# A fitted model's guesses for possibly hypothetical materials

Within ML-DFT-HSE06, the (112) face of tetragonal CdZnO2 (I-42d, tetragonal) (from the bulk band edges) is found to have a VBM depth below vacuum of 6.55 eV. The (0001) surface of MgAlIO6 (P-31c) (from the bulk band edges) was studied in ML-DFT-HSE06, where its VBM depth below vacuum equals 8.69 eV. Within ML-DFT-HSE06, the (10-2) face of monoclinic CuSi2O2(PO4)2 (P2_1/c, monoclinic) (from the bulk band edges) is found to have a VBM depth below vacuum of 9.26 eV. Within ML-DFT-r2SCAN, the (010) face of monoclinic C13H17BrO5S (P2_1, monoclinic) (from the bulk band edges) is found to have a VBM depth below vacuum of 5.91 eV. Within ML-DFT-HSE06, the (111) face of orthorhombic HgCd3Te4 (Amm2, orthorhombic) (from the bulk band edges) is found to have a VBM depth below vacuum of 5.56 eV. Within ML-DFT-r2SCAN, the (11-20) face of rhombohedral Ir4GeP10 (R3m, rhombohedral) (from the bulk band edges) is found to have a VBM depth below vacuum of 5.38 eV. The (112) surface of AgSbF4 (I41/amd) (from the bulk band edges) was studied in ML-DFT-HSE06, where its VBM depth below vacuum equals 7.04 eV. Within ML-DFT-HSE06, the (100) face of orthorhombic GeSe (Pnma, orthorhombic) (from the bulk band edges) is found to have a VBM depth below vacuum of 5.01 eV. The (100) surface of Na2VO(Cr2O7) (P21/c) (from the bulk band edges) was studied in ML-r²SCAN+U, where its VBM depth below vacuum equals 5.74 eV. The (111) face of cubic TeO2 (Ia-3, cubic) (from the bulk band edges) was studied in ML-r²SCAN+rVV10, where its VBM depth below vacuum equals 6.27 eV. Within ML-DFT-HSE06, the (010) face of orthorhombic GeO (Cmcm, orthorhombic) (from the bulk band edges) is found to have a VBM depth below vacuum of 5.13 eV. The (010) surface of Ca3(TeO3)2Br2 (C2/m) (from the bulk band edges) was studied in ML-DFT-HSE06, where its VBM depth below vacuum equals 7.00 eV. The (0001) face of trigonal Mn2SnF6 (P-31m, trigonal) (from the bulk band edges) was studied in ML-DFT-HSE06, where its VBM depth below vacuum equals 6.09 eV. Within ML-DFT-HSE06, the (11-20) face of trigonal Ni3GeO5 (P-31m, trigonal) (from the bulk band edges) is found to have a VBM depth below vacuum of 7.14 eV. Within ML-DFT-HSE06, the (010) face of monoclinic RaMg2Sb2 (C2/c, monoclinic) (from the bulk band edges) is found to have a VBM depth below vacuum of 3.97 eV. The (210) face of cubic In24Al7SbP32 (P-43m, cubic) (from the bulk band edges) was studied in ML-DFT-r2SCAN, where its VBM depth below vacuum equals 4.93 eV. Within ML-DFT-HSE06, the (010) surface of K2Cu3(SeO3)4 (P-1) (from the bulk band edges) is found to have a VBM depth below vacuum of 6.75 eV. Within ML-DFT-HSE06, the (100) face of cubic CaRh2O4 (Fd-3m, cubic) (from the bulk band edges) is found to have a VBM depth below vacuum of 4.93 eV. The (100) face of monoclinic TlRh5S8 (C2/m, monoclinic) (from the bulk band edges) was studied in ML-DFT-HSE06, where its VBM depth below vacuum equals 5.61 eV. The (001) surface of LaLiOS (P4/nmm) (from the bulk band edges) was studied in ML-DFT-HSE06, where its VBM depth below vacuum equals 5.85 eV. Within ML-DFT-HSE06, the (10-11) face of rhombohedral SrHf(GaO3)2 (R-3, rhombohedral) (from the bulk band edges) is found to have a VBM depth below vacuum of 7.73 eV. Within ML-DFT-HSE06, the (010) surface of CaGe2O(OH)6·2H2O (P-1) (from the bulk band edges) is found to have a VBM depth below vacuum of 7.56 eV. Within ML-DFT-HSE06, the (0001) surface of Ag2MnF6 (P-3) (from the bulk band edges) is found to have a VBM depth below vacuum of 8.12 eV. The (201) face of orthorhombic Ca2PO4 (Pbam, orthorhombic) (from the bulk band edges) was studied in ML-DFT-HSE06, where its VBM depth below vacuum equals 4.37 eV.